Estimates, from a fitted model

Columns: ML-estimated band gap [eV]; ML-estimated static dielectric constant; ML-estimated volume per atom [Å³ per atom]; ML-estimated hardness [GPa]
Zn0.16Mn0.84Ga2Se4 | 2.52, 10.0, 24.7, 2.57
C6.4Sn1.6H22N2OBi2I8 | 1.53, 6.8, 17.73, 1.10
SiSn2S4 | 2.26, 19.2, 24.4, 1.22
Tl0.9Na0.1SmS2 | 2.09, 25.9, 26.3, 1.77
NdSb2BrO8 | 3.74, 11.2, 14.90, 4.83
KTlS2 | 2.26, 10.8, 26.5, 0.96
Y7CsSe11 (Cmce, orthorhombic) | 1.76, 14.1, 29.1, 2.89
Si0.15Ge0.85Te | 0.69, 70, 27.4, 1.32
Zn3Na2Ge2S2Te6 | 1.36, 12.2, 28.0, 1.89
Sr1.96Ca0.04NiCrO6 (I4/m, tetragonal) | 1.16, 16.4, 11.89, 8.0
Ca3AlAs2.94Sb0.06 | 1.42, 15.6, 24.9, 3.92
Sr4SnGa4Se12 | 2.27, 11.1, 27.4, 2.80
CdBeSi2As4 | 1.85, 11.8, 21.0, 8.0
MgTi2(AsO5)2 (P21/c) | 3.24, 11.7, 12.03, 7.1
Ba2AlS4 | 3.45, 13.0, 26.8, 2.10
In0.19Al0.81As | 2.16, 10.9, 23.6, 5.3
ZnO0.8S0.2P0.06 | 2.93, 9.2, 13.72, 4.18
Cu1.6Zn0.4P2O7 | 2.88, 7.6, 11.24, 7.0
BiFeMn2O5 | 1.80, 21.7, 12.82, 5.1
Bi2W(CuO2)6 | 1.78, 18.8, 12.69, 5.1
AlAuGeSe4 | 1.85, 11.6, 24.1, 2.70
Sn2CBr8 | 2.95, 9.0, 33.4, 0.72
YNaGe3Te8 | 0.84, 17.6, 31.7, 1.79
Dy3Mg0.5Si0.9Ge0.1S7 | 2.68, 15.1, 20.8, 4.77
Sn0.85Ge0.15PbS2 | 1.31, 50.0, 25.4, 0.84
orthorhombic perovskite RuGdO3 | 0.74, 16.0, 11.76, 10.9
Ba2HoNbO6 (barium holmium niobate) | 3.80, 39.4, 14.98, 7.6
In3DyTe6 | 0.74, 19.0, 33.4, 1.61
La3LiO5 | 5.16, 30.9, 14.42, 5.9
Ba4TiP3.97As0.03 (P-43n) | 1.06, 16.8, 31.5, 3.35
Lu0.99Ce0.01PO4 | 8.74, 8.2, 11.54, 8.3
CdCu2GeS3.84O0.16 | 1.97, 10.0, 19.70, 3.18